1. CsHfVO5 [Pna21, No. 33]: ML-HSE06 hybrid DFT predicted E_gap 4.5 eV
2. amorphous As50La50 oxynitride with 22% N: ML-r2SCAN meta-GGA (remark: a learned potential made the glass) energy of formation (E_form) -2.4 eV per atom
3. ordered ZnSe0.75S0.25 [P-43m, No. 215], temperature: 300: ML-r2SCAN meta-GGA average lattice thermal conductivity κL at 300 K without isotope scattering (Boltzmann transport equation, r2SCAN) 18 W/m-K
4. CaZrHf2O7 [C2, No. 5]: ML-r2SCAN meta-GGA hole eff. mass 2.4 m_e
5. (Ge,Rb)Ox-inserted amorphous SiO2/HfO2 (inserted cations: 50% Ge, 50% Rb): ML-r2SCAN meta-GGA (remark: a learned potential made the glass; this method failed a lab check; the HfO2 is largely crystalline) threshold voltage shift -1.09 V
6. KDyS2(0001) [R-3m]/BiO2(100) [C2/c] interface: ML-r2SCAN+rVV10 with HSE06 band edges (remark: 4f levels left out) valence band offset Ev(KDyS2) − Ev(BiO2) 1.2 eV
7. amorphous In48Zn41Hf8S3 oxide: ML-r2SCAN+rVV10 (remark: a learned potential made the glass) formation energy relative to the pure elements -1.9 eV per atom
8. amorphous SiO2/HfO2 with an oxide layer of 50% Rb and 50% Th: ML-r2SCAN meta-GGA (remark: a learned potential made the glass; this method failed a lab check; the HfO2 is largely crystalline) threshold voltage shift -1.20 V
9. Ga6Ni3IrRh2 [P-6, No. 174]: ML-r2SCAN, quasi-harmonic to first order r²SCAN orientation-averaged coefficient of linear thermal expansion at 300 K 12 ppm/°C
10. Nb6Ga2Ni [P-62m, No. 189]: ML-r2SCAN meta-GGA ΔEf -0.3 eV per atom
11. Ag2Al2TeS3 [C2], Ni on Al's site: ML-HSE06 hybrid DFT (remark: further charges may be stable) acceptor level (0/1−) above Ev 0.6 eV
12. Li2Ca [P63/mmc, No. 194]: ML-r2SCAN meta-GGA Drude plasma frequency 4.8 eV
13. LaMg3N3 [Pnma]: ML-r2SCAN meta-GGA (remark: without LO-TO splitting) highest phonon wavenumber at q = 0 (without LO–TO splitting) 637 1/cm
14. KSbO3/LaAlxIn1−xO3 (x = 0.5) heterojunction, (001) orientation, at the in-plane lattice constant of PbSn0.5Ti0.5O3: an ML model of a dielectric-dependent hybrid + spin-orbit coupling (remark: this method failed a lab check) valence band offset Ev(KSbO3) − Ev(LaAl0.5In0.5O3) -0.2 eV
15. GeSe2 [P21/c, No. 14], neutral Se vacancy (V_Se), Se-rich limit: ML-r2SCAN+rVV10 E_form 1.2 eV
16. LaNi6Pt4 [P-6m2], (20-21) surface: ML-RPBE energy of hydrogen adsorption with the revised Perdew–Burke–Ernzerhof (RPBE) functional -0.6 eV